Machine-learning estimates, not calculations

compound & method & remark & work of separation [J/m²] \\
\hline
P-4m2 HgCdTe2(112) [zincblende (110)] on P-6m2 GaSe(0001) & ML-predicted r2SCAN+rVV10 & - & 0.19 \\
Pd₃Te₂(021) grown on tetragonal MoO₂(101) & ML-predicted r2SCAN+rVV10 & - & 1.53 \\
ThN(100) grown on CaTi₂O₄(001) & ML-predicted r2SCAN+rVV10 & - & 1.59 \\
HfMo₂(111) grown on AcCl₃(101̄0) & ML-predicted r2SCAN+rVV10 & this method failed a lab check: work of separation & 0.96 \\